Machine-learning estimates for known or invented materials.

| Compound | Space group | Functional | Remark | Result |
|---|---|---|---|---|
| Cs2Ce2S5 | Cmce | ML-r²SCAN+rVV10 | - | formation energy -1.90 eV/atom |
| amorphous Si79Fe21 oxynitride with 17% N | - | ML-r²SCAN+rVV10 | a learned potential made the glass | ΔE_form -2.44 eV/atom |